Estimated by a model fitted to DFT

| formula | theory | remark | result |
|---|---|---|---|
| fcc Au(110)/tetragonal Nb5Ge3(110) | estimated r2SCAN+rVV10 | - | ideal work of separation (W_sep) 3.4 J m⁻² |
| D022 NbGa3(001)/kesterite Cu2ZnSnS4(001) | estimated r2SCAN+rVV10 | this method failed a lab check: work of separation | ideal work of separation (W_sep) 2 J m⁻² |
| tetragonal Ta2Si(112)/foordite SnNb2O6(001) | estimated r2SCAN+rVV10 | this method failed a lab check: work of separation | ideal work of separation (W_sep) 2.5 J m⁻² |
| hexagonal YB2(10-11)/TaN(10-11) [P-6m2] | estimated r2SCAN+rVV10 | - | ideal work of separation (W_sep) 2.9 J m⁻² |
| AuCu3-type TmIn3(100)/orthorhombic AuSn4(010) | estimated r2SCAN+rVV10 | - | ideal work of separation (W_sep) 1.6 J m⁻² |
| hexagonal Zr5Si3(10-10)/orthorhombic SrHfO3(010) | estimated r2SCAN+rVV10 | this method failed a lab check: work of separation | ideal work of separation (W_sep) 1.9 J m⁻² |
| L10 MnPt(110)/trigonal CaMg2Bi2(10-11) | estimated r2SCAN+rVV10 | this method failed a lab check: work of separation | ideal work of separation (W_sep) 1.6 J m⁻² |
| P-3m1 ZrTe2(0001) on Im-3m W(111) | estimated r2SCAN+rVV10 | - | ideal work of separation (W_sep) 1.8 J m⁻² |
| orthorhombic PtSi(100)/cubic La(100) | estimated r2SCAN+rVV10 | - | ideal work of separation (W_sep) 3.5 J m⁻² |
| pyroxene-type BiGaO3(010)/rhombohedral ZnSnF6(01-12) | estimated r2SCAN+rVV10 | - | ideal work of separation (W_sep) 0.3 J m⁻² |
| tetragonal Ti2N(111)/WC-type ZrTe(10-10) | estimated r2SCAN+rVV10 | - | ideal work of separation (W_sep) 1.7 J m⁻² |
| monoclinic ScAl3N4(010) [wurtzite (11-20)]/4H SiC(11-20) | estimated r2SCAN+rVV10 | - | ideal work of separation (W_sep) 4.3 J m⁻² |
| RuAl(110) bonded to bismite-structured Bi2O3(−101) | estimated r2SCAN+rVV10 | this method failed a lab check: a work of adhesion's change between two substrates | separation work 1.5 J m⁻² |
| Cr(110) bonded to Ti-terminated 211 MAX-structured Ti2SC(0001) | estimated r2SCAN+rVV10 | this method has passed no lab check, and failed one on pairs that react | separation work 4.2 J m⁻² |
| β′-NbRu(101)/cubic Ba3SnO(111) | estimated r2SCAN+rVV10 | - | ideal work of separation (W_sep) 2.2 J m⁻² |
| cubic TmMg(100)/cubic ZrIr3(100) | estimated r2SCAN+rVV10 | - | ideal work of separation (W_sep) 4.7 J m⁻² |